intermetallic ScNiRh (Imma) by ML-r²SCAN+rVV10 -> enthalpy of formation -0.63 eV per atom
monolayer h-BN on PdBi2 by ML-r²SCAN+rVV10 -> rigid work of separation 0.27 J m-2
glassy 66.7ZrO2·19Al2O3·14.3HfO2 by ML-r²SCAN with HSE06's shift (remark: a learned potential made the glass; this method failed a lab check) -> estimated optical band gap (Tauc) 5.29 eV
Ir2Si3 (Pmn21), (010) surface by ML-r²SCAN -> E_vac − E_F 4.80 eV
Y(0001) on Re-ended ReB2(0001) (rhenium diboride structure) by ML-r²SCAN+rVV10 (remark: this method failed a lab check) -> work of separation W_sep 3.53 J m-2
RbNdCuTe3 (rubidium neodymium copper telluride) (Cmcm), (130) slab by ML-r²SCAN -> E_vac − E_F 4.62 eV
In4Ge4Si4SbP3 (P-1) by ML-r²SCAN+rVV10 -> static dielectric constant ε_0 15.1
Tl2MgSiS4 (I-42m) by ML-HSE06 -> estimated electronic band gap 1.72 eV
PtScI7 (platinum scandium iodide) (P3) by ML-r²SCAN+rVV10 -> compression modulus 13.5 GPa
ordered Mg0.25Cd0.25Zn0.5Se (I-42m), F_Se center by ML-DD-RSH-CAM (remark: further charges may be stable) -> (+/0) CTL above the VBM 2.62 eV
ScPtSi (scandium platinum silicide) (I41md) by ML-r²SCAN -> plasma energy ħω_p 4.07 eV
Ba3P6O6N8 (P-3), oxygen vacancy diffusion, ion charge: -2, path: the easiest by ML-r²SCAN on a learned potential's paths -> migration energy barrier 1.35 eV
Sc4SiAu3 (P2/c) by ML-r²SCAN+rVV10 -> shear modulus 37.1 GPa
glassy 62ZnO·29HfO2·9SnO2 by ML-r²SCAN+rVV10 (remark: a learned potential made the glass) -> energy of formation -2.34 eV per atom
KNaLaTaO5 (P4/nmm) by ML-HSE06 -> high-frequency dielectric constant 3.15
Na6Au2Se (sodium gold selenide) (R-3m), (0001) slab by ML-r²SCAN+rVV10 -> E_vac − E_F 2.49 eV